ML-HSE06 gives orthorhombic LiCO₂N₃ (Pbcm, No. 57) an estimated fundamental gap including spin–orbit effects of 4.94 eV.
ML-HSE06 gives monoclinic CsNiSb₂ (C2/c, No. 15) an estimated fundamental gap including spin–orbit effects of 0.34 eV.
ML-HSE06 predicts that Hf3Zr5O15 (P1) has an estimated fundamental gap including spin–orbit effects of 1.69 eV.
ML-r2SCAN gives orthorhombic SnAl₅Pt₂ (Pbam, No. 55) an estimated fundamental gap including spin–orbit effects of 0.00 eV.
ML-r²SCANh gives monoclinic Mg₇Zn₁₆GeS₂₄ (Pm, No. 6) an estimated fundamental gap including spin–orbit effects of 2.54 eV.
ML-HSE06 gives rhombohedral LiInTi₂O₆ (R32, No. 155) an estimated fundamental gap including spin–orbit effects of 4.52 eV.
ML-HSE06 gives monoclinic CsNaTl₂I₄ (P2/m, No. 10) an estimated fundamental gap including spin–orbit effects of 3.08 eV.
ML-r2SCAN gives monoclinic Sc₄TePt (C2/c, No. 15) an estimated fundamental gap including spin–orbit effects of 0.00 eV.
ML-r2SCAN gives orthorhombic Ca₃Ti₆SN₄Cl₅ (Immm, No. 71) an estimated fundamental gap including spin–orbit effects of 0.02 eV.
ML-r2SCAN predicts that Ba5Ga5Sn (P-6m2) has an estimated fundamental gap including spin–orbit effects of 0.00 eV.
ML-r²SCAN+U gives monoclinic Li₂NbCl₆ (C2/m, No. 12) an estimated fundamental gap including spin–orbit effects of 0.83 eV.
ML-r²SCAN+U gives monoclinic Cu₂NpO₂(SeO₄)₂ (P2₁/c, No. 14) an estimated fundamental gap including spin–orbit effects of 1.81 eV.
ML-HSE06 predicts that monoclinic Rb₄ZnGe₂Se₇ (Cc, No. 9) has an estimated fundamental gap including spin–orbit effects of 2.70 eV.
ML-r2SCAN gives tetragonal La₂IrNiCu₂Al₂ (P4̄m2, No. 115) an estimated fundamental gap including spin–orbit effects of 0.00 eV.
ML-r2SCAN gives Sr2Ti3Sn4 (P21/c) an estimated fundamental gap including spin–orbit effects of 0.00 eV.
ML-HSE06 gives Ba2CaSeO6 (Imm2) an estimated fundamental gap including spin–orbit effects of 3.93 eV.
ML-HSE06 gives orthorhombic Sr₁₅Ge₃As₂P₄ (P2₁2₁2₁, No. 19) an estimated fundamental gap including spin–orbit effects of 0.98 eV.
ML-PBEsol predicts that cubic Hf₃SnO₈ (P4̄3m, No. 215) has an estimated fundamental gap including spin–orbit effects of 4.16 eV.
ML-r2SCAN gives tetragonal AgCd₄ (P4/nbm, No. 125) an estimated fundamental gap including spin–orbit effects of 0.00 eV.
ML-r2SCAN gives orthorhombic O₆IrRh₅ (Immm, No. 71) an estimated fundamental gap including spin–orbit effects of 0.00 eV.
ML-HSE06 gives monoclinic BaCaAu₄F₁₆ (Pc, No. 7) an estimated fundamental gap including spin–orbit effects of 4.42 eV.
ML-r²SCAN+rVV10 predicts that La9Ag3Sn2GeS21 (P63) has an estimated fundamental gap including spin–orbit effects of 2.06 eV.
ML-r²SCAN+rVV10 predicts that monoclinic Na₃PaTm₂Se₆ (C2/m, No. 12) (remark: 4f levels left out) has an estimated fundamental gap including spin–orbit effects of 0.07 eV.
ML-r²SCAN+rVV10 gives triclinic Al₂In₂SbP₃ (P1̄, No. 2) an estimated fundamental gap including spin–orbit effects of 1.21 eV.
ML-r2SCAN gives monoclinic Pd₃AuZn₆ (P2₁/m, No. 11) an estimated fundamental gap including spin–orbit effects of 0.00 eV.
ML-r2SCAN predicts that monoclinic Au₆Zn₂Cu (C2/m, No. 12) has an estimated fundamental gap including spin–orbit effects of 0.00 eV.
ML-r2SCAN gives hexagonal La₅Ir₃C (P6₃/mcm, No. 193) an estimated fundamental gap including spin–orbit effects of 0.00 eV.
ML-r2SCAN gives Nd2MgMnS4Cl2 (C2/m) (remark: 4f levels left out) an estimated fundamental gap including spin–orbit effects of 2.07 eV.
ML-HSE06 predicts that orthorhombic TlFe₃O₆ (Pna2₁, No. 33) has an estimated fundamental gap including spin–orbit effects of 2.29 eV.
ML-HSE06 gives trigonal Rb₃NaZn₂H₈ (P3̄m1, No. 164) an estimated fundamental gap including spin–orbit effects of 5.04 eV.
ML-r2SCAN gives Ta3NbC2N2 (P3m1) an estimated fundamental gap including spin–orbit effects of 0.01 eV.
ML-r²SCAN+rVV10 predicts that Ti5Pd (Cmmm) has an estimated fundamental gap including spin–orbit effects of 0.00 eV.